Machine-learning estimates, not calculations

{"formula": "monoclinic HfO2", "sg": "P21/c", "case": "Sn-on-Hf substitution paired with a single Hf atom replacing O at nearest-neighbour distance", "xc": "estimated HSE06", "remark": "shallow levels aren't counted", "ε(+4/+2) measured down from the conduction band edge [eV]": 2.87}